Crystal & Theory & Interfacial energy per unit area (γ_int) [J m⁻²] \\
\hline
AlN (000-1)–Sr interface & ML-r²SCAN & 1.36 \\
AlGaSb2 (001)–Ti2N interface & ML-r²SCAN & 1.04 \\
GaN (10-10)–Ru interface & ML-r²SCAN & 2.88 \\
BeTe (110)–WGe2 interface & ML-r²SCAN & 1.43 \\
Si (001)–PtSn4 interface & ML-r²SCAN & 0.70 \\
AlN (10-10)–ZrNi2Ga interface & ML-r²SCAN & 1.61 \\
CdZnTe2 (001)–Au interface & ML-r²SCAN & 0.62 \\
AlGaN2 (000-1)–CrB interface & ML-r²SCAN & 2.79 \\